Q: What does ML-r2SCAN meta-GGA give for a neutral missing sulfur atom in tetragonal Zn15Co16TiS32 (P-4) (S-rich growth conditions)?
A: The defect formation energy is 3.87 eV.

Q: What does ML-r2SCAN+rVV10 give for Sn2SF2 (C2/m)?
A: The predicted VBM–CBM gap is 1.76 eV.

Q: What does ML-r2SCAN meta-GGA give for a neutral missing palladium atom in rhombohedral Eu9Ge12Te6Pd22 (R3m) (Pd-rich growth conditions)?
A: The defect formation energy is 0.56 eV.

Task: estimate the ML-r2SCAN meta-GGA result for Sc4Pd2In5 (Pbam).
Answer: formation energy -0.67 eV per atom